ML-HSE predicts that HfO4Sn (P-1) (remark: without LO-TO splitting) has a top optical phonon of 783 cm⁻¹. ML-r2SCAN+rVV10 predicts that RbSe6TaW2 (P-62m) (remark: without LO-TO splitting) has a top optical phonon of 292 cm⁻¹.